{"compound": "La3CuO", "space_group": "Pnma", "method": "ML-r²SCAN", "plasmonic FOM (−Re ε/Im ε) at 633 nm": 0.6}
{"compound": "RhAu4Ga", "space_group": "C2/m", "method": "ML-r²SCAN", "plasmonic FOM (−Re ε/Im ε) at 633 nm": 0.3}
{"compound": "Pt2TiMg", "space_group": "I4/mmm", "method": "ML-r²SCAN", "plasmonic FOM (−Re ε/Im ε) at 633 nm": 0.0}
{"compound": "LaAu4Si8", "space_group": "I4/mmm", "method": "ML-r²SCAN", "plasmonic FOM (−Re ε/Im ε) at 633 nm": 0.1}
{"compound": "SrZn3Al", "space_group": "I4mm", "method": "ML-r²SCAN", "plasmonic FOM (−Re ε/Im ε) at 633 nm": 0.6}
{"compound": "Y3Sn4Ga2", "space_group": "C2/m", "method": "ML-r²SCAN", "plasmonic FOM (−Re ε/Im ε) at 633 nm": 0.1}
{"compound": "Sc3ZnIn12Rh2", "space_group": "I4/mmm", "method": "ML-r²SCAN", "plasmonic FOM (−Re ε/Im ε) at 633 nm": 0.2}
{"compound": "LaCaPdSe", "space_group": "R3m", "method": "ML-r²SCAN", "plasmonic FOM (−Re ε/Im ε) at 633 nm": 0.0}
{"compound": "In2Cu4GaSi3", "space_group": "P63/mmc", "method": "ML-r²SCAN", "plasmonic FOM (−Re ε/Im ε) at 633 nm": 0.4}
{"compound": "Sr2PtIn7", "space_group": "P-4m2", "method": "ML-r²SCAN", "plasmonic FOM (−Re ε/Im ε) at 633 nm": 0.2}
{"compound": "Fe8ZnAl7", "space_group": "Pm-3m", "method": "ML-r²SCAN", "plasmonic FOM (−Re ε/Im ε) at 633 nm": 0.1}
{"compound": "Y2PdAl2", "space_group": "Cm", "method": "ML-r²SCAN", "plasmonic FOM (−Re ε/Im ε) at 633 nm": 0.4}
{"compound": "La8ZrAl2ZnPd2", "space_group": "C2/m", "method": "ML-r²SCAN", "plasmonic FOM (−Re ε/Im ε) at 633 nm": 0.3}
{"compound": "ScMg4Ag", "space_group": "Pnma", "method": "ML-r²SCAN", "plasmonic FOM (−Re ε/Im ε) at 633 nm": 0.7}
{"compound": "La9MnAl7Co12", "space_group": "P-4", "method": "ML-r²SCAN", "plasmonic FOM (−Re ε/Im ε) at 633 nm": 0.0}
{"compound": "YAs2Zn9", "space_group": "I41/amd", "method": "ML-r²SCAN", "plasmonic FOM (−Re ε/Im ε) at 633 nm": 0.1}